{"compound": "ordered NdB2O4I0.5Cl0.5", "space_group": "P1", "method": "ML-r2SCAN+rVV10", "compression modulus [GPa]": 68}
{"compound": "Pt8PdRe2", "space_group": "C2/m", "method": "ML-r2SCAN", "compression modulus [GPa]": 284}
{"compound": "Ga2AlMgHfLuGe2", "space_group": "P4/nmm", "method": "ML-r2SCAN", "compression modulus [GPa]": 87}
{"compound": "InTiSc", "space_group": "P4/nmm", "method": "ML-r2SCAN", "compression modulus [GPa]": 78}
{"compound": "PbMg8Cd3S12", "space_group": "P1", "method": "ML-r2SCAN", "compression modulus [GPa]": 56}
{"compound": "Ir2CoSe6", "space_group": "C2/m", "method": "ML-r2SCAN", "compression modulus [GPa]": 98}
{"compound": "RuPd6Ca7Sr9", "space_group": "P4/mbm", "method": "ML-r2SCAN+rVV10", "compression modulus [GPa]": 29.9}
{"compound": "Tc4N", "space_group": "P-6m2", "method": "ML-PBEsol", "compression modulus [GPa]": 345}